# Output of a DFT surrogate for known or invented materials

Crystal & Symmetry & Theory & Shear modulus [GPa] \\
\hline
Mg$_{2}$Y$_{20}$As$_{15}$Se$_{7}$ & P6$_{3}$mc, No. 186 & ML-r2SCAN meta-GGA & 49 \\
In$_{4}$Co$_{9}$Sn$_{4}$Te$_{8}$Ir$_{3}$ & R3m, No. 160 & ML-r2SCAN+rVV10 & 50 \\
Pt2MnIr3Si4 & P-4m2 & ML-r2SCAN meta-GGA & 80 \\
Au$_{5}$MnHf & P4/mmm, No. 123 & ML-r2SCAN meta-GGA & 35.0 \\